Approximate values from a learned model for possibly hypothetical materials (not simulated directly).

When lithium hexafluoroantimonate(V) (space group #206) is calculated with ML-r²SCAN, the pressure coefficient of the band gap dE_g/dP is 35 meV/GPa.

When IrNbHf$_{2}$ (space group #123) is calculated with ML-r²SCAN, the lightness in the CIE L*a*b* color space is 80.